Estimated by a model fitted to DFT

At the ML-r2SCAN+rVV10 level, I-42d CuGaS2(101) grown on Pnma CaZrO3(001) shows an ideal work of separation (W_sep) of 0.91 J/m2.
At the ML-r2SCAN+rVV10 level, I4/mmm La2O2Te(102) grown on P-3m1 CaZn2P2(10-11) shows an ideal work of separation (W_sep) of 0.68 J/m2.
At the ML-r2SCAN+rVV10 level, Pm-3m LuMg(100) grown on P63/mmc Ti2GaN(0001) shows an ideal work of separation (W_sep) of 3.03 J/m2.
According to ML-r2SCAN+rVV10, Pm-3m ZrIr3(100) grown on Fd-3m LaRu2(111) has an ideal work of separation (W_sep) of 3.87 J/m2.
At the ML-r2SCAN+rVV10 level, Fm-3m Ca(110) on Pnma SrTa2O6(001) (remark: this method failed a lab check: work of separation) shows an ideal work of separation (W_sep) of 1.47 J/m2.
At the ML-r2SCAN+rVV10 level, I41/a SrZnF4(112) grown on R-3c CaCO3(10-14) shows an ideal work of separation (W_sep) of 0.8 J/m2.
At the ML-r2SCAN+rVV10 level, Fm-3m Al(111) grown on R-3c Ti2O3(0001) shows an ideal work of separation (W_sep) of 1.78 J/m2.
According to ML-r2SCAN+rVV10, Pm-3m ZrRh3(111) grown on P63/mmc Al5C3N(0001) (remark: this method failed a lab check: work of separation) has an ideal work of separation (W_sep) of 2.46 J/m2.
At the ML-r2SCAN+rVV10 level, I4/mmm In(110) grown on P213 RuSi(100) (remark: this method failed a lab check: work of separation) shows an ideal work of separation (W_sep) of 2.31 J/m2.
According to ML-r2SCAN+rVV10, I4/mmm Ba2SnO4(001) on Fm-3m Li2S(111) has an ideal work of separation (W_sep) of 0.67 J/m2.
At the ML-r2SCAN+rVV10 level, Pm-3m TbHg(111) on Im-3m V(110) shows an ideal work of separation (W_sep) of 3.05 J/m2.
According to ML-r2SCAN+rVV10, I4/mmm In(101) grown on Fm-3m CdO(100) (remark: this method failed a lab check: work of separation) has an ideal work of separation (W_sep) of 0.98 J/m2.
At the ML-r2SCAN+rVV10 level, Pm-3n Nb3Ge(111) grown on P-3m1 CaMg2As2(0001) (remark: this method failed a lab check: work of separation) shows an ideal work of separation (W_sep) of 2.19 J/m2.
According to ML-r2SCAN+rVV10, scheelite-type SrMoO4(001) with a Pb(111) overlayer (remark: this method failed a lab check: a work of adhesion's change between two substrates) has a separation work of 0.35 J/m2.
At the ML-r2SCAN+rVV10 level, I41/amd Sn(110) on I41/amd Mo2N(001) shows an ideal work of separation (W_sep) of 2.33 J/m2.
According to ML-r2SCAN+rVV10, Fm-3m Al(100) grown on P-3m1 ZrS2(0001) (remark: this method failed a lab check: work of separation) has an ideal work of separation (W_sep) of 0.49 J/m2.
According to ML-r2SCAN+rVV10, P-3m1 Ag2F(10-10) on Fm-3m NaI(110) (remark: this method failed a lab check: work of separation) has an ideal work of separation (W_sep) of 0.7 J/m2.
According to ML-r2SCAN+rVV10, C2/m Ta2Te3(20-1) grown on P42/n Nb3Si(100) has an ideal work of separation (W_sep) of 1.47 J/m2.
At the ML-r2SCAN+rVV10 level, Cmcm Pd3S(001) grown on Fm-3m RbI(100) (remark: this method failed a lab check: work of separation) shows an ideal work of separation (W_sep) of 0.75 J/m2.
According to ML-r2SCAN+rVV10, tugarinovite-type MoO2(−101) with a TiAl(101) overlayer (remark: this method has passed no lab check, and failed one on pairs that react) has a separation work of 3.23 J/m2.
At the ML-r2SCAN+rVV10 level, I41/amd WB(001) grown on P63/mmc SrAgP(10-12) (remark: this method failed a lab check: work of separation) shows an ideal work of separation (W_sep) of 1.95 J/m2.
According to ML-r2SCAN+rVV10, Cmcm La3TaO7(001) grown on P-43m Cu3TaS4(110) has an ideal work of separation (W_sep) of 0.95 J/m2.
At the ML-r2SCAN+rVV10 level, Pm-3m ZrRu(110) grown on Pm-3m TaIr3(110) shows an ideal work of separation (W_sep) of 5.03 J/m2.
According to ML-r2SCAN+rVV10, P4/mbm Mo3B2(100) grown on Fd-3m LiZn(100) has an ideal work of separation (W_sep) of 3.15 J/m2.
At the ML-r2SCAN+rVV10 level, P6/mmm YGa2(11-20) on Fddd TiSi2(001) shows an ideal work of separation (W_sep) of 2.56 J/m2.
According to ML-r2SCAN+rVV10, Imm2 Cu2SnTe3(101) grown on P-3m1 NiTe2(0001) has an ideal work of separation (W_sep) of 0.54 J/m2.
At the ML-r2SCAN+rVV10 level, Fm-3m GeTe(100) grown on P63/mmc SrAgP(10-10) shows an ideal work of separation (W_sep) of 0.69 J/m2.
According to ML-r2SCAN+rVV10, P21/m Ir4Si5(100) on P21/m Pt6Si5(001) has an ideal work of separation (W_sep) of 3.35 J/m2.
At the ML-r2SCAN+rVV10 level, Pm-3m PrCd(110) grown on Pmmn Ag3Sn(100) shows an ideal work of separation (W_sep) of 1.9 J/m2.
At the ML-r2SCAN+rVV10 level, I41/amd Sn(110) on Fm-3m Au(100) shows an ideal work of separation (W_sep) of 2.03 J/m2.
At the ML-r2SCAN+rVV10 level, P4/mmm CoPt(100) grown on Ibam Ti6Ge5(110) shows an ideal work of separation (W_sep) of 4.37 J/m2.
At the ML-r2SCAN+rVV10 level, P63/mmc CuScO2(10-10) grown on P-3m1 Tm2O2S(0001) shows an ideal work of separation (W_sep) of 1.2 J/m2.